Machine-learning estimates for known or invented materials (not simulated directly)

ML-r2SCAN gives monoclinic AlCuBa2S4 [P21/m] an intensity of the strongest IR band of 597 km/mol.

ML-r2SCAN gives cubic Ag2Sr2C3O9 [I213] an intensity of the strongest IR band of 5149 km/mol.

ML-r2SCAN+U and HSE06 predicts that cubic Gd2MnO4 [Fd-3m] has an intensity of the strongest IR band of 3345 km/mol.

ML-r2SCAN+U and HSE06 predicts that monoclinic InVTiMg2O7 [P21/c] has an intensity of the strongest IR band of 1511 km/mol.